Values estimated by a neural network for known or invented materials.

Calculations on ML SnSe$_{2}$ supported on HfTe$_{2}$ with ML-r2SCAN+rVV10 with HSE06 band edges (remark: this method failed a lab check) yield an electron barrier of 0.21 eV.